Approximate values: calculated results with some random noise added.

With approximate hybrid DFT (HSE06), the metastable (1−/0) acceptor level below the conduction band for Sr on Hf's site in HfZrO4 (Pc, an ordered alloy) is about 4.09 eV.
Entry for the B<sub>Be</sub>-Li<sub>Be</sub> associate in wurtzite BeO (No. 186): approximate hybrid DFT (HSE06) binding energy E<sub>b</sub> (Fermi energy at mid-gap, energy cost of separating the pair) = 0.88 eV.
Checked the approximate r2SCAN+rVV10 with HSE06 band edges VBO (ScVO<sub>4</sub> relative to HfSe<sub>3</sub>) for I41/amd ScVO4(101) on P21/m HfSe3(001) and got about -2.03 eV.
This section concerns diffusion of interstitial tin in ordered In<sub>0.5</sub>Ga<sub>0.5</sub>As (No. 115, ordered zinc-blende, q = +2) (remark: In r2SCAN a form with the displaced host atom further from the guest, or the host further rearranged, lies up to 0.1 eV below the lowest compact form), whose upper-bound migration barrier for 3D percolation in approximate DFT (r2SCAN) is 1.2 eV.
With the approximate hybrid DFT (HSE06) functional, the metastable (2−/1−) double acceptor level below the conduction band for Ba on Hf's site next to interstitial Cu in monoclinic HfO2 (P21/c) works out to about -0.01 eV.
For the ferroelectric orthorhombic HfO<sub>2</sub>(110)/trigonal GaAsO<sub>4</sub>(01-12) heterojunction, approximate r2SCAN+rVV10 with HSE06 band edges gives the CBO (HfO<sub>2</sub> relative to GaAsO<sub>4</sub>) as about 2.88 eV.
Turning to In in place of Ge or Si at the interface of Ge on Si0.25Ge0.75(001) (0.79×10¹⁴ per cm²) (remark: the alloy is an ordered stand-in), the approximate DFT (r2SCAN) E(impurity at interface) − E(impurity in bulk Ge) amounts to about 0.0 eV.
As for 1L-SnS/1L-BiClTe (remark: this method failed a lab check: barrier for holes), the VBO (BiClTe relative to SnS) with approximate r2SCAN+rVV10 with HSE06 band edges comes out at about -1.04 eV.
What does approximate r2SCAN (Ansatz, on a learned potential's structure, grain ang: 15, mesh ang: 48, relaxed ang: 10) give for the GB segregation energy E<sub>seg</sub> per defect of the C-doped Cu Σ5(210) grain boundary (interstitial site 1, 2× cell)? about -0.75 eV.
What does approximate r2SCAN+rVV10 with HSE06 band edges give for the E<sub>c</sub> − E<sub>F</sub> at the interface of monolayer HfS2 on TiN(100) (remark: this method failed a lab check: a barrier's change between two contacts, against spectra)? about 0.41 eV.
What does approximate hybrid DFT (HSE06) give for the binding energy E<sub>b</sub> (neutral defects, energy cost of separating the pair) of the Ge<sub>Ga</sub>-Sn<sub>Ga</sub> associate in alpha-GaN? 0.13 eV.
Q: What is the approximate r2SCAN (VASP, relaxed, force limit: 0.01) change in n-type Schottky barrier height for Ga for Si in plane 4 (site 1, with 4 Si as neighbours) at a contact of amorphous Ti0.50Si0.50 on Si, sample 3? A: 0.7 eV.
The approximate r2SCAN (VASP, relaxed, k points: 4) result for the dopant segregation energy referenced to the bulk of Si-site P at the junction of amorphous Ti<sub>0.50</sub>Si<sub>0.50</sub> with Si (sample no. 7, layer 2, site no. 1, local environment: 1 Ti, 4 Si) is -0.55 eV.
Checked the approximate hybrid DFT (HSE06) metastable (5+/6+) transition level below the conduction band for N on O's site next to interstitial F in monoclinic ZrO2 (P21/c) (remark: N_O–F_i(+6) can rearrange into a lower defect; the host may rearrange around N_O–F_i(+6); N_O–F_i(+6) may not be converged; N_O–F_i can rearrange into a lower defect) and got 4.43 eV.
Within the approximate r2SCAN+rVV10 with HSE06 band edges approximation, the CBO (Mo<sub>0.25</sub>W<sub>0.75</sub>S<sub>2</sub> relative to SiH) for 1L-Mo<sub>x</sub>W<sub>1−x</sub>S<sub>2</sub> (x = 0.25)/1L-SiH takes the value -0.9 eV.
Approximate hybrid DFT (HSE06) puts the ΔE (interstitial in GaAs interior minus main interface site) for an interstitial O atom at the GaAs-on-Ge(001) interface (1.55×10¹⁴/cm²) (remark: a nearly equal site gives another shift) at 0.6 eV.
The approximate DFT (r2SCAN) number for the E(impurity at interface) − E(impurity in bulk Ge) of the GaAs/Ge(110) heterojunction with Mg replacing an interfacial Ge atom (1.46×10¹⁴/cm²) is about -0.4 eV.
The approximate PBE0 (2−/1−) double acceptor level above the valence band for the Hf<sub>Al</sub>-Mg<sub>Al</sub> associate in theta-Al<sub>2</sub>O<sub>3</sub> is about 6.95 eV.
